# Machine-learning estimates for known or invented materials (not first-principles results)

SrBi4Fe4TiO15 in #8 by ML-r2SCAN+U (remark: without LO-TO splitting) → highest-frequency Γ mode without LO–TO splitting 745 1/cm
largely disordered AlMg/a-HfO2 interface by ML-r2SCAN (remark: a learned potential made the glass; this method failed a lab check) → effective work function 3.36 eV
amorphous SiO2/HfO2 with an oxide layer of 75% B and 25% Pm by ML-r2SCAN (remark: a learned potential made the glass; this method failed a lab check; the HfO2 is largely crystalline) → Vth change -0.295 V
P-3m1 CaZn2P2(0001) on I41/amd SrCu2O2(100) by ML-r2SCAN+rVV10 with HSE06 band edges → VBO (CaZn2P2 − SrCu2O2) 1.05 eV
KMoO3(IO3) in #14 by ML-r2SCAN → static dielectric constant 11.7
Y2TiS5 in #62, T/K = 300 by ML-r2SCAN → lattice contribution to thermal conductivity in the isotopically pure limit 3.4 W/(m·K)
TmLuOs in #62 by ML-r2SCAN → modulus of elasticity in shear 37.8 GPa
SrMgZn2F8 in #65 by ML-HSE06 → optical dielectric constant 2.09
Mg2Ca6IrCr in #225 by ML-r2SCAN → K_0 30.6 GPa
AgSn11O24 in #10 by ML-r2SCAN → formation energy -1.69 eV per atom
cubic AgBr(100) on top of hexagonal PrBr3(10-11) by ML-r2SCAN+rVV10 (remark: this method failed a lab check) → interfacial work of separation 0.37 J/m2
melt-quenched amorphous In0.61Sn0.24Si0.15O1.695 by ML-r2SCAN+rVV10 (remark: a learned potential made the glass) → material density 6.17 g/cm^3